compound  functional  remark  predicted Tauc gap energy ET [eV]
amorphous S₃₂Te₃₀Se₂₁Sb₁₇  ML-r2SCAN with HSE06's shift  a learned potential made the glass; this method failed a lab check  0.89
amorphous Ge18Se39Te43  ML-r2SCAN with HSE06's shift  a learned potential made the glass; this method failed a lab check  0.96